Properties predicted by machine learning for real and hypothetical materials

[ML-r²SCAN] orthorhombic Sr₂Ta₂O₇ (strontium pyrotantalate) (Cmcm, #63): vibrational free energy at 50 K = 61.3 meV/atom
[ML-r²SCAN] orthorhombic ScNbPt₃ (Pnma, #62): vibrational free energy at 50 K = 24.4 meV/atom
[ML-r²SCAN] trirutile-type lithium hexafluorogermanate: vibrational free energy at 50 K = 62.2 meV/atom
[ML-r²SCAN+rVV10] NdFe2GaS6 (P21/m): vibrational free energy at 50 K = 40.6 meV/atom